Surrogate-model predictions

With surrogate HSE06, we obtain for the Ga_Zr-W_Zr complex in baddeleyite (ZrO2) (remark: shallow levels aren't counted) a (0/-1) level's depth below the conduction band minimum of 1.44 eV. Calculations on Sc on Si's site next to interstitial vanadium (V, which isn't a vacancy) in β-Si3N4 [P63/m] with ML-HSE06 (remark: shallow levels aren't counted) yield a (0/-1) level relative to the valence band maximum of 4.23 eV. Calculations on migration of the Cu_Si–Vac_Si pair in Si (q=0) with ML-r²SCAN yield a migration barrier of 1.02 eV. With ML-predicted HSE06, we obtain for the Al_W-Li_i complex in 2H-WSe2 a complex binding energy (isolated defects minus complex) for neutral defects of 1.82 eV. With estimated HSE06, we obtain for Cl on S's site next to Si on S's site in 2H-MoS2 [P63/mmc] (remark: shallow levels aren't counted) a (0/-1) level relative to the valence band maximum of 0.77 eV. With ML-HSE06, we obtain for the Ge_Si-Hf_Si complex in ZrSiO4 [I41/amd] a complex binding energy (isolated defects minus complex) for Ge_Si (q = 0) + Hf_Si (q = 0) → (Ge_Si-Hf_Si) (q = 0) of 0.01 eV. With ML-estimated r²SCAN, we obtain for interstitial gold (Au_i) diffusion in YOF [R-3m] (rhombohedral, q=+1) a migration barrier of 1.39 eV. Calculations on the Cd_Ga-Fe_i complex in GaN with ML-estimated HSE06 yield a complex binding energy (isolated defects minus complex) for Cd_Ga (q = -1) + Fe_i (q = 0) → (Cd_Ga-Fe_i) (q = -1) of 0.3 eV. With ML-estimated HSE06, we obtain for Cu on B's site next to Y on B's site in h-BN [P63/mmc] a complex binding energy (isolated defects minus complex) for Cu_B (q = 0) + Y_B (q = +1) → (Cu_B-Y_B) (q = +1) of 1.49 eV. With estimated HSE06, we obtain for the B_Al-Fe_i complex in alpha-Al2O3 [R-3c] (remark: shallow levels aren't counted) a (+2/+1) level relative to the valence band maximum of 3.42 eV. With surrogate HSE06, we obtain for the As_O-Na_i complex in sinoite (Si2N2O) a complex binding energy (isolated defects minus complex) for n-type limit, E_F = E_c of 0.2 eV. Calculations on Sb on Si's site next to interstitial Ge in zinc-blende SiGe [F-43m] (an ordered alloy) with ML-predicted HSE06 (remark: shallow levels aren't counted) yield a (+3/+1) level relative to the valence band maximum of 0.14 eV. With surrogate HSE06, we obtain for Ti on Ge's site next to Ti on Ge's site in rutile GeO2 [P42/mnm] a complex binding energy (isolated defects minus complex) for neutral defects of 0.09 eV. Calculations on Sn migration by the interstitial mechanism in TiO2 [P42/mnm] (rutile, charge 0) with estimated r²SCAN yield a migration barrier of 1.18 eV. With ML-r²SCAN, we obtain for migration of the S_Se–Vac_Se pair in ZnSe (q=0) a migration barrier of 2.22 eV. With ML-predicted r²SCAN, we obtain for Nb migration by the vacancy mechanism in CoSi2 [Fm-3m] (fluorite-type, on Si's site, paired with a vacancy of Si) a migration barrier of 2.15 eV. Calculations on the complex formed by substitutional yttrium on the hafnium site and interstitial vanadium in o-HfO2 [Pca21] with estimated HSE06 yield a complex binding energy (isolated defects minus complex) for Y_Hf (q = -1) + vanadium_i (q = +1) → (Y_Hf-vanadium_i) (q = 0) of 0.4 eV. Calculations on the Mn_Al-Ti_Al complex in AlN with ML-predicted HSE06 yield a complex binding energy (isolated defects minus complex) for Mn_Al (q = +1) + Ti_Al (q = +1) → (Mn_Al-Ti_Al) (q = +2) of -0.42 eV. With ML-HSE06, we obtain for the Na_C-Sc_C complex in 4H-SiC a complex binding energy (isolated defects minus complex) for n-type limit, E_F = E_c of 0.14 eV. With ML-predicted HSE06, we obtain for the Cl_O-Si_Zn complex in ZnO a complex binding energy (isolated defects minus complex) for Cl_O (q = +1) + Si_Zn (q = +2) → (Cl_O-Si_Zn) (q = +3) of -1.72 eV. With ML-HSE06, we obtain for the Be_Zn-Fe_Zn complex in ZnTe a complex binding energy (isolated defects minus complex) for neutral defects of 0.09 eV. Calculations on the C_As-F_As complex in GaAs with ML-predicted HSE06 yield a complex binding energy (isolated defects minus complex) for C_As (q = -1) + F_As (q = +2) → (C_As-F_As) (q = +1) of 0.63 eV. Calculations on Zr on Zn's site next to interstitial Fe in zinc-blende ZnS [F-43m] with ML-HSE06 (remark: shallow levels aren't counted) yield a (+3/+2) level relative to the valence band maximum of 1.11 eV. With estimated HSE06, we obtain for interstitial C next to interstitial N in cubic BAs [F-43m] a complex binding energy (isolated defects minus complex) for C_i (q = 0) + N_i (q = -1) → (C_i-N_i) (q = -1) of 1.7 eV.